To the reader: each result here is what a machine-learned model estimates the named functional would give, not a calculation or measurement. Some random noise has been added.

[ML-HSE06] The defect-defect binding energy for crystalline InGaZnO4, with Ga and Zn ordered in rows with a single Au atom replacing In sitting right next to an extra Ta atom between lattice sites (remark: all defects neutral) is about 4.40 eV.
Estimated pairing energy (isolated neutral defects minus neutral pair, positive if bound) for the Te-on-O substitution adjacent to the Cr interstitial in anatase TiO2 (ML-HSE06): 0.2 eV.
With the ML-HSE06 functional, the defect binding energy (pair and separate parts all uncharged, positive means bound) for an interstitial B atom directly beside Au at an interstitial site in 4H-SiC works out to 2.4 eV.
The neutral-state binding energy obtained with ML-HSE06 for the 1NN complex of an extra Zr atom between lattice sites with the Fe_i defect in ZnTe (F-43m) is 1.65 eV.
Property: pairing energy (isolated neutral defects minus neutral pair, positive if bound); system: Co on the Ge sublattice and one La atom in place of a host Ge atom side by side in GeO2 (P42/mnm); ML-HSE06 value: 0.6 eV.
For a complex of W substituting for Ga and F at a site normally held by P at nearest-neighbour separation in GaP, ML-HSE06 gives the complex binding energy (sum of the two neutral formation energies minus that of the neutral pair) as about 0.76 eV.
According to ML-HSE06, the association energy (energy released on pairing, with all species neutral) for rock-salt MgO with C on the O sublattice sitting right next to a single Sb atom replacing O equals about 1.8 eV.
